{"compound": "orthorhombic Sc₂Pb₂O₇ (031)", "space_group": "Amm2, #38", "method": "ML-r2SCAN meta-GGA", "surface energy [J/m2]": 0.9}
{"compound": "cubic ordered In₀.₈₇₅Ga₀.₁₂₅P", "space_group": "F-43m, #216", "system": "Mn-on-In substitution, growth conditions giving the lowest defect formation energy", "method": "ML-r²SCAN+rVV10 with HSE06 band edges", "remark": "further charges may be stable", "formation energy with Fermi level in mid gap [eV]": 0.7}
{"compound": "monoclinic Ca₅Sn₃Ge₆SiTeO₂₈", "space_group": "Pm, #6", "method": "ML-r2SCAN meta-GGA", "electronic permittivity by r2SCAN": 3.6}
{"compound": "Mg5Al6O14", "space_group": "C2/m", "method": "ML-r2SCAN meta-GGA", "static permittivity": 9}
{"compound": "NaCl (100)/TiAl (001)", "method": "ML-r²SCAN+rVV10", "remark": "this method failed a lab check", "work of separation [J/m²]": 0.9}
{"compound": "hexagonal CaWN₂", "space_group": "P6₃mc, #186", "method": "ML-HSE06 hybrid DFT", "electronic permittivity": 11}
{"compound": "cubic Li₄Be₃V₃O₁₂F", "space_group": "P-43n, #218", "method": "ML-r²SCAN+U", "electronic permittivity": 3.0}
{"compound": "amorphous Sn42Ga30Co28 oxide", "method": "ML-r²SCAN with HSE06's shift", "remark": "a learned potential made the glass; this method failed a lab check", "predicted Tauc gap [eV]": 2.8}